Compound & Symmetry & Case & Theory & Remark & Result \\
\hline
VNi12Ga3 & P4/mmm & (211) surface & ML-r2SCAN & - & surface formation energy 2.26 J m-2 \\
R-3m Sb2Te3(0001) on P-3m1 CaMg2As2(0001) & - & - & ML-r2SCAN+rVV10 with HSE06 band edges & - & valence-band edge of Sb$_{2}$Te$_{3}$ above that of CaMg$_{2}$As$_{2}$ -0.44 eV \\
MnScO3 & P21/c & - & ML-r2SCAN+U and HSE06 & - & electronic dielectric constant 5.15 \\
NaHf$_{2}$(AsO$_{4}$)$_{3}$ & R$\bar{3}$c, No. 167 & Nb$_\text{Hf}$ center & ML-HSE06 & further charges may be stable & acceptor ionization energy (0/-1) 4.39 eV \\